A fitted model's guesses for known or invented materials (not first-principles results).

With ML-r2SCAN meta-GGA, we obtain for monoclinic SrIn6Sn2Sb4W5 (Cm, no. 8) an elastic modulus c13 of 43 GPa.

Calculations on a-Ga2O3–TiO2 (83.5 mol% Ga2O3, 16.5 mol% TiO2) with ML-r2SCAN with HSE06's shift (remark: a learned potential made the glass; this method failed a lab check) yield a refractive index at 633 nm of 1.923.

Calculations on hexagonal Ti7Si3 (P63mc, no. 186) with ML-r2SCAN meta-GGA yield an unscreened free-electron (Drude) plasma energy of 1.53 eV.

Calculations on triclinic C12H19InW3 (P-1, no. 2) with ML-r2SCAN + SOC yield a SOC-induced conduction-band spin splitting of 0.0 meV.

Calculations on monoclinic Ba8Ti2O (C2/m, no. 12) with ML-r2SCAN+rVV10 yield a B of 11 GPa.

With ML-r2SCAN+rVV10, we obtain for monoclinic Pu5Sn3Pb2Cl30 (P21/c, no. 14) a largest local moment of 4.4 Bohr magnetons.

With ML-r2SCAN shifted to the HSE06 gap, we obtain for hexagonal Sr2AlFeP2O2 (P63mc, no. 186) a refractive index for 589 nm light polarised parallel to the c-axis of 2.72.

Calculations on orthorhombic Nd2CrFe4Co6B14 (Cmmm, no. 65) with ML-r2SCAN meta-GGA (remark: 4f moments left out) yield a largest local moment of 2.10 Bohr magnetons.

With ML-r2SCAN meta-GGA, we obtain for Ca2Pd3CuSi4 (P-4m2) an elastic modulus c11 of 168 GPa.

Calculations on hexagonal DyNi3Be2 (P6/mmm, no. 191) with ML-r2SCAN meta-GGA yield a product of bulk resistivity and mean free path (ρ_0λ) along the optimal axis of 6.35 ×10⁻¹⁶ Ω m².

Calculations on tetragonal LaFe2B2C (I4/mmm, no. 139) with ML-r2SCAN meta-GGA yield an imaginary part of the interband dielectric function at 2 eV of 21.1.

Calculations on Mg3ScPd12 (P4/mmm) with ML-r2SCAN meta-GGA yield a minimum reflectance of the dip of 51.5 %.

Calculations on orthorhombic La3Pd2Ag3 (Cmcm, no. 63) with ML-r2SCAN meta-GGA yield an imaginary part of the interband dielectric function at 1 eV of 34.6.

With ML-r2SCAN+rVV10, we obtain for monoclinic Rb2NaYBr6 (P21/c, no. 14) an estimated E_g^dir of 4.98 eV.

Calculations on triclinic Ti5Al3Zn5Ag2Pd5 (P1, no. 1) with ML-r2SCAN meta-GGA yield an intensity reflection coefficient at 650 nm of 55.7 %.

Calculations on Na3HgNi2F9 (Pm) with ML-r2SCAN+U yield an E(VB) − E(VB−1) in the spin channel of the valence-band maximum of 0.040 eV.